Estimates, from a fitted model

# ML-estimated mean atomic volume [Å³/atom]; ML-estimated room-temperature thermal conductivity [W/(m K)]; ML-estimated linear thermal expansion coefficient [10⁻⁶ K⁻¹]; ML-estimated highest zone-centre phonon frequency [cm^-1]; ML-estimated melting point [kelvin]
CuLaO4 (I41/amd, #141) 13.52, 4.31, 11, 803, 1500
RbSeO3F 17.87, 1.10, 40, 921, 570
H10PtN2Cl2O3 10.08, 1.40, 27, 3158, 510
Cu0.94Pt0.06Bi2O4 (P4/ncc, #130) 14.98, 2.14, 11, 602, 1300
Cs2AgI8Au3 39.5, 0.240, 34, 184, 600
NbK3HSe2F7 (Pbcn, #60) 18.50, 0.79, 31, 1239, 630
Bi3V0.97Mn0.03O7 15.01, 1.11, 11, 889, 1200
Rh3Ni8Gd12Mg3 21.2, 10.3, 13, 220, 1200
Ag3Co2BO6 11.38, 2.42, 9, 1029, 1300
NaCu1.2Ag1.8S2 18.93, 0.407, 22, 312, 990
V4Na2BaO12 14.85, 1.69, 13, 989, 1100
NdSmS3 23.2, 1.40, 12, 326, 1900
CeC8Br4O6 20.8, 2.65, 19, 2097, 610
Ce10Al5Cl4 27.6, 3.28, 16, 280, 1400
LiSb0.98P0.02F6 12.94, 3.13, 32, 676, 730
GeAs2H16C6Br2 12.31, 1.52, 30, 3034, 340
Pt2NdGe2 18.60, 14.4, 13, 238, 1800
Na5WNO4 14.29, 1.80, 24, 927, 1100
V6Mg4H2S3O26 11.70, 2.48, 9, 1926, 1200
CaFe2PrO6 11.52, 3.97, 12, 660, 1700
Nb2Pb1.6Cu0.4Se4O15 14.67, 1.55, 13, 935, 1100
V3AlCsH5O12 12.35, 1.88, 17, 2230, 870
K2BaGeO4 17.51, 1.70, 19, 754, 1600
Rh0.01Ir2.99Si 13.63, 7.9, 8, 404, 1900